Neural-network predictions for known or invented materials (not calculations)

Task: estimate the ML-r²SCAN+rVV10 result for tetragonal AcBiOS₂ (space group #129).
Answer: binding energy per atom relative to free atoms (SOC included) 4.85 eV per atom

Task: estimate the ML-r2SCAN result for tetragonal CrGa₃Pt (space group #139).
Answer: ε_2^inter(2 eV) 21.2

Q: What does ML-HSE06 give for AlCr5S8 (space group Imma)?
A: The linear birefringence is 0.042.

Task: estimate the ML-r2SCAN result for the orthorhombic BaCa₂O₃(010) surface (space group #71).
Answer: estimated band gap at the surface 2.81 eV

Task: estimate the ML-r2SCAN result for rhombohedral Ba₁₀IrPd₃RuO₂₀ (space group #160).
Answer: elastic constant C33 166 GPa

Task: estimate the ML-r2SCAN result for YRhZn (space group Cmcm).
Answer: binding energy per atom relative to free atoms (SOC included) 4.35 eV per atom

Q: What does ML-r2SCAN give for cubic Al₃S₄ (space group #227)?
A: The specific heat at constant volume at 298 K is 0.730 J/(g K).

Task: estimate the ML-r2SCAN result for tetragonal calcium silicon nitride (space group #109).
Answer: hole Fröhlich coupling constant 2.86